BP5Si3 in Cm by ML-DFT-r2SCAN → electronic dielectric constant 11
FeMo2(105) surface in I4/mmm by ML-r2SCAN+rVV10 → workfunction 4.2 eV
Al6CuPt2 in Immm by ML-DFT-r2SCAN → shear modulus G 50 GPa
AuCo gate on a-Al2O3 by ML-DFT-r2SCAN (remark: a learned potential made the glass) → rigid work of separation 0.6 J m⁻²
SrAgScSe3 in Pnma by ML-r2SCAN+rVV10 → isotopically pure average lattice thermal conductivity at 300 K (r2SCAN, BTE) 1.2 W m-1 K-1
BaO3Pd(211) surface in Pm-3m by ML-DFT-r2SCAN → workfunction 5.4 eV
AgAlHg2Te4(102) surface in I-42m by ML-r2SCAN+rVV10 → IP 5.3 eV
AtLuO in P4/nmm, T = 300 K by ML-r2SCAN+rVV10 → lattice thermal conductivity κl in the absence of isotopic disorder 4 W m-1 K-1
C11Mo2Nb6Ti3 in P222 by ML-DFT-r2SCAN → bulk modulus B0 302 GPa
Au2Cu3Fe2Ga3S10 in P-1, Ga-on-S antisite defect (GaS) by ML-DFT-HSE06 (remark: further charges may be stable) → (+/0) defect level above the top of the valence band 0.7 eV
Ba2MgCuPd2 in I4/mmm by ML-DFT-r2SCAN → formation energy -0.4 eV per atom
Ga2TeS5 in P1 by ML-r2SCAN+rVV10, without spin-orbit coupling, averaged at 300 K, over all directions → mean hole effective mass mh* 1.9 m0
Ga0.875Al0.125Sb/Al0.375In0.625As heterojunction grown on AlSb(001) by ML-HSE06 + spin-orbit coupling (remark: this method failed a lab check) → electron barrier from the first layer into the second layer -0.5 eV
amorphous Ge–Te (56 at.% Ge and 44 at.% Te) by ML-DFT-r2SCAN (remark: a learned potential made the glass) → static dielectric constant ε0 30
scandium oxyfluoride (ScOF) in Pmmn, O-site vacancy (VO) by ML-DFT-HSE06 (remark: further charges may be stable) → (0/-) defect level above the top of the valence band 6.0 eV
SSeSn in P3m1, vanadium-on-Sn substitution by ML-DFT-HSE06 (remark: further charges may be stable) → (+/0) defect level above the top of the valence band 0.2 eV
H2SnSr3(112) surface in Cmcm by ML-r2SCAN+rVV10 → specific surface energy 0.7 J m⁻²
ClN3Ta2(310) surface in C2/m by ML-DFT-r2SCAN → IP 6.6 eV
B2HgO4 in P42/ncm by ML-DFT-HSE06 → estimated electronic band gap 3.3 eV
Pd12Sc3Sn in P4/mmm by ML-DFT-r2SCAN → shear modulus G 60 GPa
Zn3BN3 in Pnma by ML-DFT-r2SCAN → shear modulus G 42 GPa
fcc rhodium, isolated Ru solute atom by ML-DFT-r2SCAN → enthalpy of dissolution of the solute from its elemental form 0.1 eV
BaNi in P63/mmc, (Ni_Ba + Ba_Ni) defect complex, charge: 0 by ML-DFT-r2SCAN → antisite pair formation energy (nearby sites) 4.5 eV
La2Mg3Mo5Pt30 in P4/mnc by ML-DFT-r2SCAN → formation energy -0.5 eV per atom